Machine-learning estimates, not calculations

We ran ML-estimated hybrid DFT (HSE06) on Al on Hf's site next to In on Hf's site in HfZrO4 (Pc) (an ordered alloy) (remark: shallow levels aren't counted) and found that its ε(0/2-) − E$_{v}$ is 1.48 eV.